Estimated by a model fitted to DFT

Task: estimate the ML-HSE06 result for the Sb_Zr substitutional defect next to the O_Zr substitutional defect in baddeleyite (ZrO2) (remark: shallow levels aren't counted).
Answer: transition level above valence band (-3/-5) 4.46 eV

Task: estimate the estimated HSE06 result for a copper atom occupying a zinc site next to interstitial manganese in zinc-blende ZnSe (remark: shallow levels aren't counted).
Answer: 0/-1 level, VBM-referenced 2.36 eV

Q: What does ML-HSE06 give for substitutional Zr on the Hf site and one K atom in an interstitial position side by side in monoclinic HfO2 (remark: shallow levels aren't counted)?
A: The (+1/0) level measured from the valence band maximum is 5.25 eV.

Q: What does ML-estimated HSE06 give for Hf in place of one Ga atom paired with Nb replacing a Ga atom in β-Ga2O3 (remark: shallow levels aren't counted)?
A: The +2/+1 level relative to the VBM is 3.17 eV.

Task: estimate the surrogate HSE06 result for a complex of a F atom occupying a N site and Fe at a B site in h-BN [P63/mmc] (remark: shallow levels aren't counted).
Answer: transition level for -1/-2 relative to the VBM 5.45 eV